Cd0.9375Mg0.0625S/In0.4375Al0.375Ga0.1875As, strained to InP (001) by ML-HSE06 + spin-orbit coupling => estimated band gap Eg of the first layer 2.19 eV
In0.0625Ga0.9375As0.75P0.25/GaAs0.4375Sb0.5625, strained to GaAs (001) by ML-HSE06 + spin-orbit coupling => estimated band gap Eg of the first layer 1.42 eV
GaAs0.125Sb0.875/GaSb, strained to GaP (001) by ML-HSE06 + spin-orbit coupling => estimated band gap Eg of the first layer 0.374 eV
Al0.25Ga0.75As0.5625P0.1875Sb0.25/ZnS0.25Se0.75, strained to GaAs (001) by ML-HSE06 + spin-orbit coupling => estimated band gap Eg of the first layer 1.44 eV
Ge0.875Sn0.125/Si0.875Ge0.125, strained to Ge0.9Sn0.1 (001) by ML-HSE06 + spin-orbit coupling => estimated band gap Eg of the first layer 0.272 eV
In0.4375Al0.25Ga0.3125As0.4375Sb0.5625/Zn0.8125Cd0.1875Te on InP(110) by ML-HSE06 + spin-orbit coupling => estimated band gap Eg of the first layer 0.71 eV
In0.875Al0.125As0.5P0.5/InAs0.875Sb0.125, strained to Hg0.625Cd0.375S (001) by ML-HSE06 + spin-orbit coupling => estimated band gap Eg of the first layer 1.10 eV
Al0.375Ga0.625Sb/InAs0.6875P0.0625Sb0.25, strained to GaSb (110) by ML-HSE06 + spin-orbit coupling => estimated band gap Eg of the first layer 1.04 eV
In0.5625Ga0.4375As/In0.6875Al0.25Ga0.0625As0.9375P0.0625, strained to GaSb (001) by ML-HSE06 + spin-orbit coupling => estimated band gap Eg of the first layer 0.259 eV
InAs0.5625P0.4375/In0.0625Al0.1875Ga0.75As0.375P0.0625Sb0.5625 on GaSb(001) by ML-HSE06 + spin-orbit coupling => estimated band gap Eg of the first layer 0.55 eV
Si0.53125Ge0.375Sn0.09375/Si on Si0.25Ge0.75(001) by ML-HSE06 + spin-orbit coupling => estimated band gap Eg of the first layer 0.83 eV
In0.1875Al0.8125As/GaAs, strained to GaAs (110) by ML-HSE06 + spin-orbit coupling => estimated band gap Eg of the first layer 1.72 eV
Ge/Si0.78125Ge0.21875, strained to Ge (001) by ML-HSE06 + spin-orbit coupling => estimated band gap Eg of the first layer 0.71 eV
Al0.625Ga0.375As0.5Sb0.5/In0.4375Ga0.5625As0.8125P0.1875 on InP(001) by ML-HSE06 + spin-orbit coupling => estimated band gap Eg of the first layer 1.54 eV
Hg0.4375Cd0.5625S0.0625Se0.9375/Cd0.875Mg0.125S0.4375Se0.5625, strained to InP (110) by ML-HSE06 + spin-orbit coupling => estimated band gap Eg of the first layer 0.61 eV
Al0.3125Ga0.6875As/Al0.125Ga0.875As0.9375P0.0625 on GaAs(001) by ML-HSE06 + spin-orbit coupling => estimated band gap Eg of the first layer 1.72 eV
Zn0.1875Cd0.8125Se/InP, strained to InP (001) by ML-HSE06 + spin-orbit coupling => estimated band gap Eg of the first layer 1.44 eV
Si0.6875Ge0.21875Sn0.09375/Si0.1875Ge0.8125, strained to GaAs (001) by ML-HSE06 + spin-orbit coupling => estimated band gap Eg of the first layer 0.82 eV
Si0.4375Ge0.53125Sn0.03125/Si, strained to Ge (001) by ML-HSE06 + spin-orbit coupling => estimated band gap Eg of the first layer 0.73 eV
Al0.8125Ga0.1875Sb/AlAs0.0625Sb0.9375, strained to In0.8125Al0.1875P (001) by ML-HSE06 + spin-orbit coupling => estimated band gap Eg of the first layer 0.91 eV
Hg0.5Zn0.5S0.3125Se0.6875/In0.3125Al0.6875As, strained to InP (110) by ML-HSE06 + spin-orbit coupling => estimated band gap Eg of the first layer 0.98 eV
GaSb/In0.125Al0.875As, strained to GaSb (110) by ML-HSE06 + spin-orbit coupling => estimated band gap Eg of the first layer 0.59 eV
GaAs/In0.4375Al0.5625As0.5P0.5, strained to InAs (110) by ML-HSE06 + spin-orbit coupling => estimated band gap Eg of the first layer 0.221 eV
In0.6875Ga0.3125As/In0.6875Al0.3125P on GaAs(001) by ML-HSE06 + spin-orbit coupling => estimated band gap Eg of the first layer 0.519 eV
Hg0.1875Mg0.8125Se/Hg0.0625Zn0.9375Se0.875Te0.125, strained to GaAs (001) by ML-HSE06 + spin-orbit coupling => estimated band gap Eg of the first layer 2.27 eV
MgS0.875Se0.125/AlAs0.5P0.5, strained to GaAs (001) by ML-HSE06 + spin-orbit coupling => estimated band gap Eg of the first layer 4.23 eV
In0.375Al0.0625Ga0.5625P/AlAs0.25Sb0.75 on GaAs(001) by ML-HSE06 + spin-orbit coupling => estimated band gap Eg of the first layer 2.04 eV
Si/Si0.8125Ge0.1875, strained to GaAs (110) by ML-HSE06 + spin-orbit coupling => estimated band gap Eg of the first layer 0.86 eV
InAs/In0.4375Ga0.5625As0.75Sb0.25 on AlSb(001) by ML-HSE06 + spin-orbit coupling => estimated band gap Eg of the first layer 0.203 eV
In0.8125Ga0.1875As/GaAs0.25Sb0.75, strained to Ge (110) by ML-HSE06 + spin-orbit coupling => estimated band gap Eg of the first layer 0.434 eV
In0.0625Al0.6875Ga0.25N/GaN, strained to Al0.1875Ga0.8125N (0001) by ML-HSE06 + spin-orbit coupling => estimated band gap Eg of the first layer 4.31 eV
Zn0.9375Mg0.0625Te/Al0.5625Ga0.4375As0.375Sb0.625 on GaAs(001) by ML-HSE06 + spin-orbit coupling => estimated band gap Eg of the first layer 1.44 eV